Estimates, from a fitted model

# ML-estimated band gap [eV]; ML-estimated formation enthalpy [eV per atom]
Pb0.8Sr0.2Se: 0.69 -0.8
Ti0.88Zr0.12O2: 3.20 -3.3
BrDyS: 3.58 -2.3
B3CsP2S10: 3.46 -0.62
FeLiN2O7: 2.67 -0.9
BaGeO3Rb2S: 4.19 -2.1
BiCsTe2: 0.54 -0.63
Mg0.96Zn0.04Te: 3.42 -1.1